Estimates, from a fitted model

Columns: ML-estimated band gap energy [electronvolts]; ML-estimated thermal conductivity λ [W/(cm K)]
BiCuOS0.09Se0.91: 0.8 0.008
NaInMoO4: 1.7 0.038
InAs0.12P0.88: 1.2 0.17
Na0.5GePb1.75S3.4O0.6: 2.2 0.0057
Nd1.6Tb0.4O3: 4.6 0.027
Pb0.96Sr0.04S: 0.51 0.017
K2HfCl6 (potassium hexachlorohafnate(IV)) [Fm-3m]: 5.0 0.010
MgCd1.8Eu0.2Se3: 2.5 0.020